Formula  Symmetry  Case  Theory  Remark  Result
amorphous SiO2/HfO2 stack with an oxide layer whose cations are 75% holmium and 25% tin  -  -  ML-r²SCAN  a learned potential made the glass; this method failed a lab check; the HfO2 is largely crystalline  threshold voltage shift -0.283 V
ScPt3 in contact with InGaAs2(001)  -  -  ML-r²SCAN  -  interfacial energy σ 0.67 J/m²
MgAg2In2  #164  In vacancy diffusion, path: the easiest  ML-r2SCAN on a learned potential's paths  -  migration energy ΔE_m 0.64 eV
VCr2Ag5  R-3m  -  ML-r²SCAN  -  Drude plasma energy ħΩ_p 3.81 eV
Cu2NbO4F  #5  -  ML-r²SCAN  without LO-TO splitting  ω_max(Γ) 832 cm^-1
V4CrGa3W4O24  #164  -  ML-HSE  -  estimated electronic band gap 1.75 eV
MgMoC2  P63/mmc  -  ML-r²SCAN  -  average linear thermal expansivity at T = 300 K 8.1 10⁻⁶/K
AgCd2AlTe4 (102)  #121  -  ML-r²SCAN  -  valence band maximum below the vacuum level 5.47 eV
monolayer GeS on NbSe2  -  -  ML-r2SCAN+rVV10  -  unrelaxed W_sep 0.34 J/m²
amorphous Si63Zr23K9Zn5 oxide  -  -  ML-r²SCAN  a learned potential made the glass  low-frequency dielectric constant 7.03
CaSm2CdO5  #127  Ca-on-Cd antisite defect (CaCd), optimal growth conditions for forming the defect  ML-r2SCAN with HSE06 band edges  further charges may be stable  formation energy for E_F in the middle of the band gap 0.47 eV
BaMnSc2S5  #58  -  ML-r²SCAN  without LO-TO splitting  ω_max(Γ) 384 cm^-1